Estimates, from a fitted model

For each compound: ML-estimated hardness [GPa]; ML-estimated highest phonon frequency [cm-1]; ML-estimated atomic volume [Å³]; ML-estimated melting point [kelvin]
titanium tungsten carbide Ti0.9W0.1C = 31.4 690 10.4 3129
PdPtNiFeCu (Fm-3m) = 3.01 260 13.1 1335
gadolinium zirconium germanide GdZrGe = 4.26 220 23 2108
intermetallic NbCrIrW = 8.5 280 15.0 2248
CoPb = 4.29 220 18.5 1089
calcium copper boride Ca3Cu2B7 = 12.6 940 12.7 1613
Co23Fe6 = 1.84 280 11.4 1687
sodium thallium tin chloride Na3Tl4Sn2Cl15 = 0.51 300 28 609